Machine-learning estimates, not calculations

Within ML-r2SCAN+rVV10, Cmcm YGe3(010) on Fd-3m LaPt2(111) is found to have a work of separation W_sep of 2.82 J/m². Within ML-r2SCAN+rVV10, a Cmcm yttrium monosilicide (010)/P4_2/mnm iridium oxide (100) junction is found to have a work of separation W_sep of 4.97 J/m². Within ML-r2SCAN+rVV10, a P6_3/mmc Nb4AlC3(0001)/Fd-3m LuRh2(111) junction is found to have a work of separation W_sep of 5.29 J/m². a P6/mmm yttrium diboride (10-10)/I4_1/amd yttrium disilicide (001) junction was studied in ML-r2SCAN+rVV10, where its work of separation W_sep equals 3.45 J/m². Within ML-r2SCAN+rVV10, a P6/mmm titanium diboride (10-11)/Imma BaAg2(121) junction is found to have a work of separation W_sep of 1.75 J/m². Within ML-r2SCAN+rVV10, a Pnnm indium monosulfide (100)/Fdd2 Ba3P4(010) junction is found to have a work of separation W_sep of 0.83 J/m². Within ML-r2SCAN+rVV10, a P4/nmm praseodymium oxyiodide (001)/Fm-3m nickel oxide (100) junction is found to have a work of separation W_sep of 0.37 J/m². Sb(0001) on SiC(10−10) (4H structure) was studied in ML-r2SCAN+rVV10 (remark: this method failed its lab check), where its work of separation W_sep equals 1.34 J/m². Within ML-r2SCAN+rVV10, Pm-3m FeCo(110) on I-42d ZnSiAs2(101) (remark: this method failed a lab check: work of separation) is found to have a work of separation W_sep of 1.99 J/m². Within ML-r2SCAN+rVV10, C2/c Ta6S(100) on Pnma Ru2Si(010) is found to have a work of separation W_sep of 4.23 J/m². Within ML-r2SCAN+rVV10, a Pnnm nickel diantimonide (010)/Fm-3m titanium carbide (100) junction is found to have a work of separation W_sep of 1.18 J/m². Within ML-r2SCAN+rVV10, an I4/m Nb5Te4(100)/Fm-3m rhodium(110) junction is found to have a work of separation W_sep of 1.76 J/m². a Fm-3m vanadium dihydride (110)/Pm-3m Ti3AlN(110) junction was studied in ML-r2SCAN+rVV10, where its work of separation W_sep equals 4.99 J/m². Within ML-r2SCAN+rVV10, a P-4m2 AlInP2(100) [zincblende (110)]/Pnma strontium hafnate (001) junction is found to have a work of separation W_sep of 1.94 J/m². Within ML-r2SCAN+rVV10, a Cc Cu2SiSe3(010)/P2_1/c strontium metaniobate (010) junction is found to have a work of separation W_sep of 0.74 J/m². Within ML-r2SCAN+rVV10, a Fddd RuGa2(111)/R-3m Ba3As2O8(01-12) junction is found to have a work of separation W_sep of 0.85 J/m². a C2/m Nb6C5(11-1)/P6_3/mmc AuSn(10-10) junction was studied in ML-r2SCAN+rVV10, where its work of separation W_sep equals 2.44 J/m². Within ML-r2SCAN+rVV10, a Fm-3m actinium dihydride (110)/P-4m2 AlGaAs2(112) [zincblende (110)] junction (remark: this method failed a lab check: work of separation) is found to have a work of separation W_sep of 1.44 J/m². a Pm-3m SmRh(111)/Fd-3m LaPt2(111) junction was studied in ML-r2SCAN+rVV10, where its work of separation W_sep equals 3 J/m². a Fm-3m silver(100)/Pm-3m potassium zinc fluoride (110) junction was studied in ML-r2SCAN+rVV10 (remark: this method failed a lab check: work of separation), where its work of separation W_sep equals 0.51 J/m². Within ML-r2SCAN+rVV10, F-43m BP(100) on P42/mnm TiO2(110) is found to have a work of separation W_sep of 1.78 J/m². Within ML-r2SCAN+rVV10, the Sn-ended titanium tin carbide (0001) (211 MAX type)–strontium(111) interface (remark: this method has passed no lab check, and failed one on pairs that react) is found to have a work of separation W_sep of 1.96 J/m². a Fd-3m ScNi2(100)/Pm-3n niobium-tin(100) junction was studied in ML-r2SCAN+rVV10, where its work of separation W_sep equals 3.8 J/m². Within ML-r2SCAN+rVV10, Pbam Pb3O4(100) on F-43m CuBr(110) is found to have a work of separation W_sep of 0.43 J/m².